# Surrogate-model predictions for known or invented materials

## K2Y2PuS6 (C2/m), Ce on K's site
ML-r²SCAN+rVV10 with HSE06 band edges results
remark: further charges may be stable
transition level above valence band (+1/0): 1.97 eV

## monoclinic CaGa4O7(100)/tetragonal AlGaAs2(100) [zincblende (110)] heterojunction
ML-r²SCAN+rVV10 with HSE06 band edges results
valence offset (film less substrate): -2.62 eV

## amorphous Ca0.68Si0.32O0.528N0.528
ML-r2SCAN results
remark: a learned potential made the glass
static dielectric constant: 13.5

## SrCu2S2 (Pnma)
ML-r²SCAN+rVV10 results
shear modulus: 38.9 GPa

## amorphous ZnO–SnO2 (55 mol% ZnO, 45 mol% SnO2)
ML-r2SCAN results
remark: a learned potential made the glass
static dielectric constant: 14.5

## GaSe(0001) [P63/mmc] deposited on hexagonal MoTe2(0001)
ML-r²SCAN+rVV10 results
remark: this method failed a lab check
work of separation: 0.26 J/m²

## SrGaS3 (P21/c)
ML-r2SCAN results
mean lattice thermal conductivity with one isotope of each element at 300 K by the Boltzmann equation in r2SCAN: 1.31 W/(m K)

## Cs2LiGaBi2 (Ibam)
ML-r²SCAN+rVV10 results
bulk modulus: 17.4 GPa

## Li14U7Al8Si3Ni28Ru4 (C2/m)
ML-r2SCAN results
shear modulus: 59 GPa

## Ac2ONBr (I-4m2), (112)-oriented surface
ML-r2SCAN results
adsorption energy of CO by r2SCAN: -1.45 eV

## β-Mg3Sb2, fluorine incorporated on the antimony sublattice, in the growth limit that most favours this defect
ML-r²SCAN with HSE06 band edges results
remark: further charges may be stable
formation energy with Fermi level in mid gap: 1.92 eV

## Sm4EuGa6Al6 (R-3m)
ML-r²SCAN, quasi-harmonic to first order results
mean linear thermal expansion at 300 K by r2SCAN: 13.6 10⁻⁶/K

## FrAuSe (Cmcm), gold vacancy
ML-r²SCAN+rVV10 with HSE06 band edges results
remark: further charges may be stable
transition level above valence band (0/-1): 0.53 eV

## amorphous (HfO2)0.637(Al2O3)0.146(Lu2O3)0.127(SiO2)0.089
ML-r²SCAN with HSE06's shift results
remark: a learned potential made the glass; this method failed a lab check
predicted Tauc gap: 5.67 eV

## Ca3BiN (Pm-3m), migration of the calcium interstitial, ion charge: 2, path: the easiest
ML-HSE06 on a learned potential's paths results
migration barrier: 0.35 eV

## LiCa2Nb3O10 (Imm2)
ML-r2SCAN results
mean electron effective mass: 0.66 m_e

## ScBi15Br48 (Cm), (22-1) surface
ML-r²SCAN+rVV10 results
surface energy: 0.20 J/m2

## Zr2Si3Se (P4mm), (110)-oriented surface
ML-PBEsol results
surface energy: 1.42 J/m2

## Na2SiSe3 (Cc), arsenic incorporated on the silicon sublattice, in the growth limit that most favours this defect
ML-r²SCAN with HSE06 band edges results
remark: further charges may be stable
formation energy with Fermi level in mid gap: 0.99 eV

## chalcopyrite BeGeN2, scandium incorporated on the beryllium sublattice
ML-HSE06 results
remark: further charges may be stable
transition level above valence band (0/-1): 4.25 eV

## MgHfGa2 (P4/mmm)
ML-r2SCAN results
phonon-limited resistivity at 300 K: 10.0 μΩ cm

## amorphous Si0.6Sc0.4O1.8 on GaN
ML-r²SCAN with hybrid band edges results
remark: a learned potential made the glass; this method failed a lab check
electron barrier: 3.26 eV

## ordered Al2CSe0.5S0.5 (I-4), neutral carbon vacancy, C-rich conditions
ML-r2SCAN results
formation energy: 2.84 eV

## Ti15Sn4OsO40 (P-1), samarium incorporated on the osmium sublattice
ML-DD-RSH-CAM results
remark: further charges may be stable; 4f levels left out
transition level above valence band (+1/0): 0.86 eV